Estimated by a model fitted to DFT

compound, space group, system, theory, migration barrier [eV]
MgO, Fm-3m, "Y migration by the vacancy mechanism, rock-salt, on Mg's site, paired with a vacancy of Mg, charge -1", ML-predicted r2SCAN, 2.79